Rough figures, taken from calculations and perturbed at random.

Checked the approximate HSE06 energy for Si-site substitution in the second atomic layer of Si with respect to the main interfacial site for C_Si at the GaP/Si(001) heterointerface (areal density 1.69 × 10¹⁴ cm⁻²) and got about -0.06 eV.
[approximate HSE06] The substitutional impurity energy in the first atomic plane of silicon, referenced to the principal interfacial site for Bi incorporated on Ge or Si sites at the boundary between the Ge layer and the underlying Si(001) (areal density 1.69 × 10¹⁴ cm⁻²) is about 0.0 eV.
What does approximate HSE06 give for the ΔE vs. main interface site (Si site, Si interior) of Tl incorporated on Ge or Si sites at the boundary between the Ge layer and the underlying Si(111) (areal density 1.95 × 10¹⁴ cm⁻²)? about 0.3 eV.
The approximate r2SCAN number for the ΔE vs. main interface site (As site, GaAs atomic layer 1) of the AlAs/GaAs(001) heterojunction with an interfacial O_As defect (areal density 1.56 × 10¹⁴ cm⁻²) (remark: a nearly equal site gives another shift) is about 0.03 eV.
The approximate r2SCAN prediction for the ΔE vs. main interface site (As site, GaAs atomic layer 1) of the Al₀.₅Ga₀.₅As/GaAs(001) heterojunction with an interfacial C_As defect (areal density 1.56 × 10¹⁴ cm⁻²) is about 0.15 eV.
Density functional theory with approximate HSE06 puts the relative energy of an interstitial in the bulk of Si₀.₅Ge₀.₅ (main interface site as zero) for interstitial F at the Si₀.₅Ge₀.₅/Ge(001) interface (areal density 1.55 × 10¹⁴ cm⁻²) (remark: the alloy is an ordered stand-in) at 0.1 eV.
Checked the approximate HSE06 substitutional impurity energy in the first atomic plane of germanium, referenced to the principal interfacial site for Mg_Ge at the GaAs/Ge(110) heterointerface (areal density 1.46 × 10¹⁴ cm⁻²) and got about 0.08 eV.
We report the approximate HSE06 energy for Ga-site substitution in the second In₀.₅Ga₀.₅As atomic layer with respect to the main interfacial site for Sc in place of Al, Ga or In at the interface of In0.5Al0.5As on In0.5Ga0.5As(001) (1.44×10¹⁴ per cm²) as 0.0 eV.
With approximate r2SCAN, the energy for Si-site substitution in the second atomic layer of Si with respect to the main interfacial site for In_Si at the GaP/Si(001) heterointerface (areal density 1.69 × 10¹⁴ cm⁻²) is 0.75 eV.
Property: relative energy of an interstitial in the bulk of Si₀.₂₅Ge₀.₇₅ (main interface site as zero); system: Br_i at the Ge/Si₀.₂₅Ge₀.₇₅(001) heterointerface (areal density 1.59 × 10¹⁴ cm⁻²) (remark: the alloy is an ordered stand-in); approximate r2SCAN value: 0.16 eV.
Estimated ΔE vs. main interface site (Ge site, Ge interior) for Al incorporated on Ge or Si sites at the boundary between the Ge layer and the underlying Si(111) (areal density 1.95 × 10¹⁴ cm⁻²) (approximate HSE06): 0.0 eV.
